Au3Zn on ZnS(110) by ML-DFT-r2SCAN => interfacial energy γ 0.8 J m-2